Learned estimates of DFT results for known or invented materials:

- Hf2Mg5Pd2Zn10 in Pmmm: ML-r2SCAN G 47.7 GPa